Ba2Zn3Bi4 [Cmce]
functional: ML-r2SCAN+rVV10
incompressibility: 42.4 GPa

MgCd4Se5 [R3m]
functional: ML-r2SCAN+rVV10
modulus of elasticity in shear: 14.7 GPa

β-Sc2O3–β-(In0.125Ga0.875)2O3 heterointerface, coherently strained to (001)-oriented β-Ga2O3
functional: an ML model of a dielectric-dependent hybrid+SOC
remark: this method failed a lab check
valence-band offset (β-Sc2O3 minus β-In0.25Ga1.75O3): 0.02 eV

CuAuAl2O4 [P-6m2]
functional: ML-r2SCAN
remark: without LO-TO splitting
highest Γ-point phonon frequency: 826 cm-1